1. non-crystalline Se-Sb-Si-Te (29 at.% Sb, 22 at.% Si and 13 at.% Te, balance Se): ML-r2SCAN+rVV10 (remark: a learned potential made the glass) E_form -0.15 eV atom⁻¹